Q: What does ML-r2SCAN with HSE06 band edges give for antisite S on the Se sublattice in orthorhombic NbCu3Se2S2 (Cmm2) (in the growth regime where the defect forms most readily) (remark: further charges may be stable)?
A: The defect formation energy at mid-gap is 0.06 eV.

Task: estimate the ML-r2SCAN+rVV10 with HSE06 band edges result for monolayer SnSe on PtTe (remark: this method failed a lab check).
Answer: n-SBH 1.23 eV

Task: estimate the ML-r²SCAN result for PtSn2 on ZnTe(001).
Answer: specific interfacial energy 0.71 J/m²

Q: What does ML-r2SCAN+rVV10 with HSE06 band edges give for antisite S on the Cd sublattice in orthorhombic ordered CdTe0.75S0.25 (Pmn21) (in the growth regime where the defect forms most readily) (remark: further charges may be stable)?
A: The defect formation energy at mid-gap is 2.25 eV.

Q: What does ML-HSE06 give for orthorhombic potassium mercury titanium selenide (K2Hg3Ti2Se8) (Aea2)?
A: The estimated VBM–CBM gap is 2.14 eV.

Task: estimate the ML-r2SCAN, from the Fermi surface result for monoclinic zirconium niobium carbide (Zr5NbC4) (C2/m).
Answer: average Drude plasma frequency 2.62 eV

Task: estimate the ML-r²SCAN result for Zr42Te40Se18 glass (remark: a learned potential made the glass).
Answer: static dielectric constant 20.7

Q: What does ML-r2SCAN+rVV10 give for P-31m Li2ZrF6(10-10) on I-42d AgInTe2(110) (remark: this method failed a lab check)?
A: The W_sep is 0.16 J/m².